Within ML-r²SCAN+rVV10, InCuSbAsSe5 (P21) (remark: without LO-TO splitting) is found to have a highest optical phonon frequency at Γ of 252 cm^-1.

the ZnTe0.6875S0.3125/Ga0.6875In0.3125P heterojunction grown on GaAs(001) was studied in ML-HSE06 + spin-orbit coupling (remark: this method failed a lab check), where its valence band offset ΔE_v (positive if lower in the second layer) equals 0.40 eV.

Within ML-r²SCAN+rVV10, amorphous Zr47Si47Hf6 oxide (remark: a learned potential made the glass) is found to have an energy of formation from the elements of -3.30 eV/atom.

Within ML-DFT-r2SCAN, Pb3Pt on amorphous ZrO2 (remark: a learned potential made the glass; this method failed a lab check) is found to have an EWF of 4.13 eV.

amorphous Nb0.5Si0.5O1.37N0.59 on GaN was studied in ML-r²SCAN with hybrid band edges (remark: a learned potential made the glass; this method failed a lab check), where its conduction band discontinuity (insulator minus the semiconductor) equals 0.91 eV.

Within an ML model of a dielectric-dependent hybrid + spin-orbit coupling, the β-Ga1.75In0.25O3/β-Ga1.75Sc0.25O3 heterojunction grown on β-In0.25Ga1.75O3(001) (remark: this method failed a lab check) is found to have a conduction band offset ΔE_c (positive if lower in the first layer) of 0.34 eV.

Within ML-r²SCAN+rVV10 with HSE06 band edges, I-42d silver aluminum selenide (101) deposited on Pnma phosphorus pentoxide (100) is found to have a valence band offset ΔE_v (positive if lower in the substrate) of 5.52 eV.

Within ML-DFT-r2SCAN, Ni5S4 (P21/c) is found to have a bulk modulus K of 121 GPa.

Within ML-DFT-HSE06, V_Sr in Rh2SrP6 (Cmc21) (remark: further charges may be stable) is found to have a (1+/0) thermodynamic transition level above the valence band edge of 0.07 eV.

Sc4NdSr3O12 (Pmm2) was studied in ML-r²SCAN+U, where its formation enthalpy equals -3.37 eV/atom.

CuAl in contact with c-BN(001) was studied in ML-r²SCAN with HSE06 band edges (remark: this method failed a lab check), where its n-type SBH equals 2.92 eV.

Within ML-DFT-r2SCAN, amorphous Mg70Si19Al11 oxide (remark: a learned potential made the glass) is found to have a form. energy of -2.90 eV/atom.

Within ML-r²SCAN with HSE06 band edges, Eu_La in ZrLaAcO5 (Imm2) (remark: further charges may be stable) is found to have an acceptor ionization energy (0/1-) of 3.46 eV.

Within ML-DFT-r2SCAN, the (021) surface of Sr3GeO4(O2) (Pbcn) is found to have a γ_surf of 0.85 J/m^2.

Within ML-DFT-r2SCAN, palladium monotelluride (P4mm) is found to have an electrical resistivity at 300 K of 30.0 μΩ-cm.

Within ML-r²SCAN+rVV10, Ge0.21Te0.32Se0.47 glass (remark: a learned potential made the glass) is found to have an energy of formation from the elements of -0.07 eV/atom.